Estimates for ideal, clean interfaces

At the ML-predicted r2SCAN+rVV10 level, fluorite-type NiSi2(110)/bcc W(100) shows a work of separation (WoS) of 4.47 J/m^2.
According to ML-predicted r2SCAN+rVV10, cubic ZrC(100)/rock-salt NdS(100) has a work of separation (WoS) of 1.21 J/m^2.
According to ML-predicted r2SCAN+rVV10, Pnma Pd3B(001) on P63/mmc Ti2AlN(0001) has a work of separation (WoS) of 4.6 J/m^2.
At the ML-predicted r2SCAN+rVV10 level, an Os(0001) coating on GaN(11−20) (remark: this method failed its lab check) shows an interfacial cleavage energy of 2.56 J/m^2.
At the ML-predicted r2SCAN+rVV10 level, I4/mmm NbGa3(001) on Pm-3m PbTiO3(100) (remark: this method failed a lab check: work of separation) shows a work of separation (WoS) of 2.3 J/m^2.
According to ML-predicted r2SCAN+rVV10, Fm-3m Cu(110) on Pm-3m RuAl(110) has a work of separation (WoS) of 3.47 J/m^2.
At the ML-predicted r2SCAN+rVV10 level, monoclinic Ni3Sn4(20-1)/orthorhombic Ir2Si(001) shows a work of separation (WoS) of 3.07 J/m^2.
According to ML-predicted r2SCAN+rVV10, bcc Ta(100)/B2 TiRe(100) has a work of separation (WoS) of 5.73 J/m^2.
According to ML-predicted r2SCAN+rVV10, a CuAu(101) coating on HfSi2(101) (remark: this method has passed no lab check, and failed one on pairs that react) has an interfacial cleavage energy of 2.54 J/m^2.
At the ML-predicted r2SCAN+rVV10 level, cubic Nb3Sn(100)/monoclinic HfS3(001) (remark: this method failed a lab check: work of separation) shows a work of separation (WoS) of 2.34 J/m^2.
According to ML-predicted r2SCAN+rVV10, Immm Na2PtO2(011) on Cmcm CsCuO(100) has a work of separation (WoS) of 0.47 J/m^2.
At the ML-predicted r2SCAN+rVV10 level, fcc Co(100)/cubic CoAl2O4(100) (remark: this method failed a lab check: work of separation) shows a work of separation (WoS) of 2.36 J/m^2.
At the ML-predicted r2SCAN+rVV10 level, a Ti(0001) coating on WO3(010) (remark: this method failed a lab check: a work of adhesion's change between two substrates) shows an interfacial cleavage energy of 3.9 J/m^2.
At the ML-predicted r2SCAN+rVV10 level, hexagonal ScB2(11-20)/rhombohedral MnTiO3(01-12) (remark: this method failed a lab check: work of separation) shows a work of separation (WoS) of 2.44 J/m^2.
According to ML-predicted r2SCAN+rVV10, tetragonal CoPt(001)/monoclinic Pt3Si(10-1) has a work of separation (WoS) of 3.67 J/m^2.
According to ML-predicted r2SCAN+rVV10, a Pb(001) coating on RuO2(101) (remark: this method has passed no lab check, and failed one on pairs that react) has an interfacial cleavage energy of 1.24 J/m^2.